Estimates, from a fitted model

Each compound, then its ML-estimated static dielectric constant
Ba2NiSi2O7 = 8.8
BaAsS5H2C = 9.1
BrHf2O16Ta2Y5 = 23.9
Ca2Cs2S12Se3 = 8.9
AlO4V = 8.3
Cs3O8TcTm3 = 14.6
Ag6O20Se4W3 = 13.3
AgTa0.9Nb0.1O3 (Pbcm, orthorhombic) = 304